formula  space group  theory  estimated band-gap energy [eV]
LaCuPO  P4/nmm  ML-HSE  0.00
KHfAuSe4O14  P1  ML-HSE  3.54
Mg5In4Ga4Se17  I-4  ML-HSE  2.42
Fr2TlGa3F12  P-1  ML-HSE  6.22
In6GeIO13F3  Cm  ML-G0W0 with spin-orbit coupling  2.65
CaAt2As2  P2/m  ML-HSE  1.14
NbO(AsO4)  C2/c  ML-HSE  4.56
SrWON2  Cc  ML-HSE  1.71